formula	space group	theory	interband part of Im ε(ω) at a photon energy of 1.5 eV
tetragonal Fe4CaBaP4	No. 123	ML-DFT (r2SCAN)	19.6